{"compound": "Ag4Sb3AsBr6Cl18", "space_group": "Pc", "method": "ML-r2SCAN+rVV10", "ε(0)": 7.4}
{"compound": "MgEr2O4", "space_group": "P63mc", "method": "ML-r²SCAN", "ε(0)": 12.9}
{"compound": "La9Al5S21", "space_group": "R3", "method": "ML-HSEsol", "ε(0)": 17.7}
{"compound": "K6MnS4", "space_group": "P63mc", "method": "ML-r2SCAN+rVV10 and HSE06", "ε(0)": 6.6}
{"compound": "Sr3Li6Ca3Zn2P8", "space_group": "P-1", "method": "ML-r²SCAN", "ε(0)": 16.9}
{"compound": "Cs2Al2Tl2SiTe5", "space_group": "I4/mcm", "method": "ML-r2SCAN and r2SCAN+rVV10", "ε(0)": 17.6}
{"compound": "NaMgO2", "space_group": "C2/m", "method": "ML-r2SCAN+U and HSE06", "ε(0)": 7.2}
{"compound": "LiNb3O8", "space_group": "C2/c", "method": "ML-r²SCAN", "ε(0)": 32.5}
{"compound": "SrLaAlTcO6", "space_group": "P21/c", "method": "ML-r2SCANh", "ε(0)": 21.8}
{"compound": "Ra3Lu6MgTe3O22", "space_group": "Cmmm", "method": "ML-r²SCAN", "ε(0)": 15.8}
{"compound": "Y6WO12", "space_group": "P-62m", "method": "ML-r²SCAN", "ε(0)": 20.5}
{"compound": "dipotassium oxide (K2O)", "space_group": "R-3m", "method": "ML-r2SCAN and r2SCAN+rVV10", "ε(0)": 7.3}
{"compound": "Fe2HfSe5", "space_group": "Pnma", "method": "ML-r2SCAN+rVV10", "ε(0)": 19.0}
{"compound": "BaCaPb2O6", "space_group": "Amm2", "method": "ML-HSE", "ε(0)": 18.3}
{"compound": "potassium zinc pyrophosphate (K2ZnP2O7)", "space_group": "P42/mnm", "method": "ML-r²SCAN", "ε(0)": 6.12}
{"compound": "Ba3Te2Se", "space_group": "P-3m1", "method": "ML-r2SCAN and r2SCAN+rVV10", "ε(0)": 11.4}
{"compound": "KSb4O6I", "space_group": "P6/mmm", "method": "ML-r2SCAN and r2SCAN+rVV10", "ε(0)": 15.7}
{"compound": "PbZrTiSnO6", "space_group": "R3m", "method": "ML-r²SCAN", "ε(0)": 80}
{"compound": "La3NdBi4O12", "space_group": "R3", "method": "ML-r²SCAN", "ε(0)": 30.4}
{"compound": "TlPaSiO5", "space_group": "P21/c", "method": "ML-r2SCANh", "ε(0)": 17.7}
{"compound": "Cr2Ti2O7", "space_group": "P-1", "method": "ML-r2SCAN+U, with HSE06's ε∞", "ε(0)": 20.0}
{"compound": "PtLuF6", "space_group": "P-1", "method": "ML-r2SCAN and HSE06", "ε(0)": 6.03}
{"compound": "Li3Ta3O6(BO3)2", "space_group": "P-31m", "method": "ML-r2SCANh", "ε(0)": 26.2}
{"compound": "Ag2CaGeSe4", "space_group": "I-42m", "method": "ML-r2SCAN and r2SCAN+rVV10", "ε(0)": 10.8}